Surrogate-model predictions

Q: What does estimated r²SCAN+rVV10 give for orthorhombic OsP2(001) deposited on tetragonal PtS(110)?
A: The work of separation W_sep is 2.67 J/m2.

Q: What does estimated r²SCAN+rVV10 give for Fd-3m YIr2(100) on P-3m1 Ta2C(0001)?
A: The work of separation W_sep is 5 J/m2.